Estimates for ideal, clean interfaces

* Im-3m Na(110) on Cmcm TiSi2(001): ML-predicted r2SCAN+rVV10 work of separation (WoS) 1.06 J m⁻²
* Fm-3m NaF(100) on F-43m AgI(110): ML-predicted r2SCAN+rVV10 work of separation (WoS) 0.19 J m⁻²
* P4_2/mnm Ti2N(111) on top of P6_3/mmc Nb2AlC(10-10): ML-predicted r2SCAN+rVV10 work of separation (WoS) 2.61 J m⁻²
* C2/m NbAs2(001) on Pm-3m TmMg(110): ML-predicted r2SCAN+rVV10 work of separation (WoS) 3.63 J m⁻²